# A fitted model's guesses for known or invented materials

## Ga8 O16 Sn3 in P-3m1, trigonal
ML-r2SCAN results
formation energy: -1.87 eV/atom